Estimates for ideal, clean interfaces

PrMg(111)/Ti2AlC(0001) interface | ML-predicted r2SCAN+rVV10 | work of separation W_sep 2.6 J/m^2
Ir(001) coating on Ta3N5(110) | ML-predicted r2SCAN+rVV10 (remark: this method failed its lab check) | work of separation W_sep 2.5 J/m^2
TiAl3(001)/MnPt(110) interface | ML-predicted r2SCAN+rVV10 | work of separation W_sep 4.6 J/m^2
LaRh(001)/CoGa(111) interface | ML-predicted r2SCAN+rVV10 | work of separation W_sep 3.2 J/m^2
P42/mnm MnF2(100) on Pnma Ca2SiO4(110) | ML-predicted r2SCAN+rVV10 | work of separation W_sep 0.7 J/m^2
R-3m B13C2(0001) on Pnnm FeP2(010) | ML-predicted r2SCAN+rVV10 (remark: this method failed a lab check: work of separation) | work of separation W_sep 4.2 J/m^2
Ni2In3(0001)/NbRh3(100) interface | ML-predicted r2SCAN+rVV10 | work of separation W_sep 3.1 J/m^2
Be(0001)/ZnF2(110) interface | ML-predicted r2SCAN+rVV10 (remark: this method failed a lab check: work of separation) | work of separation W_sep 0.8 J/m^2
Ag(001) coating on CeO2(111) | ML-predicted r2SCAN+rVV10 (remark: this method failed a lab check: a work of adhesion's change between two substrates) | work of separation W_sep 0.9 J/m^2
Fd-3m LaPt2(111) on Fm-3m Co2MnSi(211) | ML-predicted r2SCAN+rVV10 | work of separation W_sep 3.1 J/m^2
Imma BaAg2(011) on Fdd2 Ba3P4(100) | ML-predicted r2SCAN+rVV10 (remark: this method failed a lab check: work of separation) | work of separation W_sep 0.9 J/m^2
P63/mmc Ti(0001) on P4/mmm PdHg(110) | ML-predicted r2SCAN+rVV10 | work of separation W_sep 3.5 J/m^2
CoAl(110) on LiF(001) (rock salt structure) | ML-predicted r2SCAN+rVV10 (remark: this method failed a lab check: a work of adhesion's change between two substrates) | work of separation W_sep 0.3 J/m^2
Nb6C5(110)/Ti5Se4(110) interface | ML-predicted r2SCAN+rVV10 | work of separation W_sep 2 J/m^2
fcc Co(111)/hexagonal CdSe(0001)A interface | ML-predicted r2SCAN+rVV10 (remark: this method failed a lab check: work of separation) | work of separation W_sep 1.6 J/m^2
P-6m2 WC(10-10) on R-3m RbLuS2(0001) | ML-predicted r2SCAN+rVV10 (remark: this method failed a lab check: work of separation) | work of separation W_sep 0.5 J/m^2
Cd(10-10)/Hf(10-10) interface | ML-predicted r2SCAN+rVV10 | work of separation W_sep 2.7 J/m^2
CuZn(110) on NbO(110) (niobium monoxide structure) | ML-predicted r2SCAN+rVV10 (remark: this method has passed no lab check, and failed one on pairs that react) | work of separation W_sep 2.4 J/m^2
SrBi2Ta2O9(100)/InGaN2(010) [wurtzite (10-10)] interface | ML-predicted r2SCAN+rVV10 | work of separation W_sep 1.5 J/m^2
Ni3Si(100)/TiSi2(001) (Fddd) interface | ML-predicted r2SCAN+rVV10 | work of separation W_sep 5.1 J/m^2
BaHBr(001)/LiF(100) interface | ML-predicted r2SCAN+rVV10 | work of separation W_sep 0.2 J/m^2
Sb(0001) coating on NiGe(111) | ML-predicted r2SCAN+rVV10 (remark: this method has passed no lab check, and failed one on pairs that react) | work of separation W_sep 0.9 J/m^2
Pt2Si3(0001)/HfB12(111) interface | ML-predicted r2SCAN+rVV10 | work of separation W_sep 3 J/m^2
AlInAs2(100) [zincblende (110)]/NaHF2(01-12) interface | ML-predicted r2SCAN+rVV10 | work of separation W_sep 0.7 J/m^2
TaB(010)/LaLuO3(100) interface | ML-predicted r2SCAN+rVV10 (remark: this method failed a lab check: work of separation) | work of separation W_sep 2.8 J/m^2
CoSi(111)/VH2(111) interface | ML-predicted r2SCAN+rVV10 | work of separation W_sep 3.3 J/m^2
Cu(100)/NiF2(100) interface | ML-predicted r2SCAN+rVV10 (remark: this method failed a lab check: work of separation) | work of separation W_sep 0.7 J/m^2
AlNbO4(001)/ZrSe3(101) interface | ML-predicted r2SCAN+rVV10 | work of separation W_sep 0.3 J/m^2
BaSe3(001)/SrO2(001) interface | ML-predicted r2SCAN+rVV10 | work of separation W_sep 0.3 J/m^2
IrO2(110)/ScNiSb(100) interface | ML-predicted r2SCAN+rVV10 (remark: this method failed a lab check: work of separation) | work of separation W_sep 3 J/m^2
Cd(0001) coating on SrMoO3(110) | ML-predicted r2SCAN+rVV10 (remark: this method has passed no lab check, and failed one on pairs that react) | work of separation W_sep 0.8 J/m^2
NiAl(110)/Ba2ZnAs2(110) interface | ML-predicted r2SCAN+rVV10 (remark: this method failed a lab check: work of separation) | work of separation W_sep 0.8 J/m^2